Surrogate-model predictions for known or invented materials (not calculations).

With ML-r2SCAN meta-GGA, we obtain for the neutral point defect V_O in monoclinic Zr₃SnO₂(PO₄)₄ (No. 15) (O-rich) a formation energy of 4.02 eV. With ML-HSE06 on a learned potential's paths, we obtain for W diffusing interstitially in hexagonal W₃MoSe₈ (No. 187) (ion charge: 2, path: the easiest) a migration barrier of 1.14 eV. Calculations on the (210) surface of YNiZn (Pnma) with ML-r2SCAN meta-GGA yield a surface energy of 1.27 J/m2. Calculations on an orthorhombic InAlP₂(010) slab (No. 24) with ML-r2SCAN meta-GGA yield an ionization energy of 5.70 eV.